Calculated results with some random noise added

Calculations on Ge on Ga's site next to Ti on Ga's site in beta-Ga2O3 in C2/m with approximate HSE06 yield a binding energy associated with Ge_Ga(+1) + Ti_Ga(0) → Ge_Ga–Ti_Ga(+1) of 0.22 eV.